# Values estimated by a neural network for known or invented materials (not calculations)

amorphous Si73Mg23Ta4 oxide by an ML model of a learned potential -> density 2.58 g/cm³
HgPrCsTe$_{3}$ (Ibam, #72) by ML-r2SCAN+rVV10 (remark: without LO-TO splitting) -> top optical phonon 155 cm⁻¹
C$_{10}$H$_{10}$F$_{2}$O$_{4}$S$_{2}$ (P$\bar{1}$, #2) by ML-r2SCAN+rVV10 -> mean electron mass 4.5 electron masses
Al$_{3}$Cd$_{5}$Ca$_{4}$ (Cm, #8) by ML-r2SCAN -> plasma frequency 3.35 eV
Au$_{2}$O$_{3}$ (Pbcn, #60) by ML-HSE06 with spin-orbit coupling where it matters, over all directions -> mean electron mass 1.15 electron masses
glassy Ge$_{0.44}$Sb$_{0.28}$Se$_{0.21}$Ag$_{0.07}$ by ML-r2SCAN+rVV10 (remark: a learned potential made the glass) -> density 5.68 g/cm³
P6$_{3}$/mmc MoSe$_{2}$(0001) with an I4$_{1}$/a SrWO$_{4}$(112) overlayer by ML-r2SCAN+rVV10 with HSE06 band edges -> valence offset (film less substrate) -2.92 eV
V on N-terminated diamond(001) by ML-r2SCAN -> interface energy 0.81 J/m²
CoAs$_{3}$ (Im$\bar{3}$, #204), substitutional Ge on the As site (Ge$_{As}$), growth conditions giving the lowest defect formation energy by ML-r2SCAN with HSE06 band edges (remark: further charges may be stable) -> formation energy with Fermi level in mid gap -0.37 eV
Mg10VIn3H18 (Fm-3m) by ML-r2SCAN -> plasma frequency 1.63 eV
Mo (Im$\bar{3}$m, #229), dilute S solute by ML-r2SCAN -> heat of solution from its element 1.24 eV
SnTe (Pnma, #62), substitutional F on the Te site (F$_{Te}$), growth conditions giving the lowest defect formation energy by ML-r2SCAN+rVV10 with HSE06 band edges (remark: further charges may be stable) -> formation energy with Fermi level in mid gap 1.06 eV
amorphous Al44Zr40Hf16 oxide by ML-r2SCAN with HSE06's shift (remark: a learned potential made the glass; this method failed a lab check) -> estimated Tauc gap 5.39 eV
Pbca HfO$_{2}$(010) with a F$\bar{4}$3m CdSe(110) overlayer by ML-r2SCAN+rVV10 with HSE06 band edges -> valence offset (film less substrate) 2.49 eV
Pt$_{3}$PdLa$_{4}$ (Cm, #8) by ML-r2SCAN -> plasma frequency 4.08 eV
β-AlIn$_{0.5}$Ga$_{0.5}$O$_{3}$/β-(In$_{0.125}$Ga$_{0.875}$)$_{2}$O$_{3}$, strained to β-Al$_{0.5}$Ga$_{1.5}$O$_{3}$ (001) by an ML model of a dielectric-dependent hybrid with spin–orbit coupling (remark: this method failed a lab check) -> hole barrier from the first layer into the second 0.03 eV
NiZn$_{2}$O$_{4}$ (C2/m, #12) by ML-HSE06 -> electronic permittivity 6.35
Ge(110) covered by Sc$_{2}$Sb by ML-r2SCAN -> interface energy -0.38 J/m²
In$_{2}$Be$_{3}$O$_{4}$(110) surface (Pca2$_{1}$, #29) by ML-r2SCAN -> work function 4.23 eV
Rb4ZnP2 (R-3m), (0001) surface by ML-r2SCAN+rVV10 -> ionization potential 2.20 eV
ZnLiAs (F$\bar{4}$3m, #216) by ML-r2SCAN+rVV10 -> bulk modulus 64 GPa
SnZrMgSrO$_{6}$ (F$\bar{4}$3m, #216) by ML-r2SCAN -> mean electron mass 0.42 electron masses
Mg2AsP3O12 (P212121) by ML-r2SCAN+U -> static permittivity 6.8
Ca$_{2}$H$_{3}$Cl (P$\bar{3}$m1, #164) by ML-r2SCAN+rVV10 -> bulk modulus 48.4 GPa